# A fitted model's guesses for materials that may not exist (not first-principles results)

a ScCo2/c-BN(110) stack was studied in ML-r2SCAN with HSE06 band edges (remark: this method failed a lab check), where its Schottky barrier height for electrons equals 2.9 eV.
TaIr on O-terminated diamond(110) was studied in ML-r2SCAN with HSE06 band edges (remark: this method failed a lab check), where its Schottky barrier height for electrons equals 3.3 eV.
Within ML-r2SCAN with HSE06 band edges, a Rh2Sb/c-BN(110) stack (remark: this method failed a lab check) is found to have a Schottky barrier height for electrons of 3.0 eV.
Within ML-r2SCAN with HSE06 band edges, a V2AlC/AlN(10-10) stack (remark: this method failed a lab check) is found to have a Schottky barrier height for electrons of 2.6 eV.